ML estimates for real and hypothetical materials.

| compound | symmetry | theory | onset of direct absorption at 10 per μm [eV] |
|---|---|---|---|
| Fe₃NiSe₄ | P-43m | ML-r2SCAN shifted to the HSE06 gap | 1.88 |
| calcium orthotellurate (Ca₃TeO₆) | R-3 | ML-r2SCAN shifted to the HSE06 gap with spin–orbit coupling | 5.87 |